Within ML-r²SCAN+rVV10, amorphous Ga51Ge20Y15Si14 oxide (remark: a learned potential made the glass) is found to have a Young's modulus of 94 GPa.
Within ML-r²SCAN+rVV10, a-Ga$_{0.51}$Nb$_{0.26}$Sn$_{0.23}$O$_{x}$ (remark: a learned potential made the glass) is found to have a Young's modulus of 105 GPa.
Within ML-r2SCAN, Fe–Co–B metallic glass (75 at.% Fe, 9 at.% Co and 16 at.% B) (remark: a learned potential made the glass; the modulus is about 15% above a fully relaxed glass's) is found to have a Young's modulus of 168 GPa.
Within ML-r²SCAN+rVV10, a-GeTiO$_{x}$ (Ge:Ti = 69:31) (remark: a learned potential made the glass) is found to have a Young's modulus of 55 GPa.
Within ML-r²SCAN+rVV10, amorphous S43Te32Ge25 (remark: a learned potential made the glass) is found to have a Young's modulus of 18 GPa.
a-ZrKO$_{x}$ (Zr:K = 78:22) was studied in ML-r²SCAN+rVV10 (remark: a learned potential made the glass), where its Young's modulus equals 100 GPa.
a-Hf$_{0.44}$La$_{0.29}$Al$_{0.27}$O$_{x}$ was studied in ML-r²SCAN+rVV10 (remark: a learned potential made the glass), where its Young's modulus equals 117 GPa.
Within ML-r2SCAN, Co–Si–P metallic glass (73 at.% Co, 13 at.% Si and 14 at.% P) (remark: a learned potential made the glass; the modulus is about 15% above a fully relaxed glass's) is found to have a Young's modulus of 174 GPa.
a-Nb$_{0.64}$Al$_{0.24}$Ge$_{0.12}$O$_{x}$ was studied in ML-r²SCAN+rVV10 (remark: a learned potential made the glass), where its Young's modulus equals 75 GPa.
Within ML-r2SCAN, amorphous Fe72Co15Zr13 (remark: a learned potential made the glass; the modulus is about 15% above a fully relaxed glass's) is found to have a Young's modulus of 134 GPa.
amorphous Co69Hf31 was studied in ML-r2SCAN (remark: a learned potential made the glass; the modulus is about 15% above a fully relaxed glass's), where its Young's modulus equals 135 GPa.
amorphous Si73Al23Y4 oxynitride with 58% N was studied in ML-r²SCAN+rVV10 (remark: a learned potential made the glass), where its Young's modulus equals 182 GPa.
Within ML-r²SCAN+rVV10, a-Si$_{0.5}$B$_{0.3}$Ca$_{0.2}$O$_{x}$ (remark: a learned potential made the glass) is found to have a Young's modulus of 56 GPa.
amorphous silicon phosphorus oxynitride (Si$_{0.59}$P$_{0.41}$O$_{0.946}$N$_{0.839}$) was studied in ML-r²SCAN+rVV10 (remark: a learned potential made the glass), where its Young's modulus equals 135 GPa.
Within ML-r2SCAN, Fe–Co–B–P metallic glass (60 at.% Fe, 8 at.% Co, 17 at.% B and 15 at.% P) (remark: a learned potential made the glass; the modulus is about 15% above a fully relaxed glass's) is found to have a Young's modulus of 169 GPa.
Within ML-r²SCAN+rVV10, a-Ta$_{0.61}$Hf$_{0.27}$Zr$_{0.12}$O$_{x}$ (remark: a learned potential made the glass) is found to have a Young's modulus of 109 GPa.
Within ML-r²SCAN+rVV10, a-Sn$_{0.46}$Zn$_{0.29}$Ga$_{0.25}$O$_{x}$ (remark: a learned potential made the glass) is found to have a Young's modulus of 120 GPa.
a-Ta$_{0.64}$Ti$_{0.28}$Al$_{0.08}$O$_{x}$ was studied in ML-r²SCAN+rVV10 (remark: a learned potential made the glass), where its Young's modulus equals 98 GPa.
Within ML-r²SCAN+rVV10, a-Ge–Si–Te (22 at.% Ge, 34 at.% Si and 44 at.% Te) (remark: a learned potential made the glass) is found to have a Young's modulus of 34 GPa.
Within ML-r²SCAN+rVV10, amorphous B41N17C42 at 2.186 g/cm³ (remark: a learned potential made the glass) is found to have a Young's modulus of 227 GPa.
Within ML-r²SCAN+rVV10, a-B (2.554 g/cc) (remark: a learned potential made the glass) is found to have a Young's modulus of 370 GPa.
Within ML-r²SCAN+rVV10, a-Si$_{0.56}$Sr$_{0.32}$Ca$_{0.12}$O$_{x}$ (remark: a learned potential made the glass) is found to have a Young's modulus of 65 GPa.
Within ML-r²SCAN+rVV10, a-Hf$_{0.5}$Ta$_{0.43}$Si$_{0.07}$O$_{x}$ (remark: a learned potential made the glass) is found to have a Young's modulus of 114 GPa.
Within ML-r²SCAN+rVV10, a-Ta$_{0.5}$Ti$_{0.28}$La$_{0.22}$O$_{x}$ (remark: a learned potential made the glass) is found to have a Young's modulus of 94 GPa.